# Approximate values from a learned model (not first-principles results)

When ZrMnAs (zirconium manganese arsenide) [P6̄2m] is calculated with ML-r2SCAN meta-GGA, the rigidity modulus is 77 GPa.